Machine-learning estimates, not calculations

ML-predicted r²SCAN+rVV10 predicts that I4/m Nb4N5(001) on P42/mnm MoO2(001) has a work of separation per unit area of 2.66 J m-2.
ML-predicted r²SCAN+rVV10 predicts that rhombohedral NaYS₂(101̄4)/tetragonal SrS₂(100) has a work of separation per unit area of 0.65 J m-2.
ML-predicted r²SCAN+rVV10 gives P63/mmc Hf(10-11) on I4/mmm MoSi2(001) a work of separation per unit area of 4.21 J m-2.
ML-predicted r²SCAN+rVV10 gives Pbam Ru5Si3(110) on I-42d CuInSe2(110) (remark: this method failed a lab check: work of separation) a work of separation per unit area of 2.23 J m-2.